orthorhombic CdIn2S4 (space group Pnma)
functional: ML-r2SCAN
transverse speed of sound: 2.2 km s⁻¹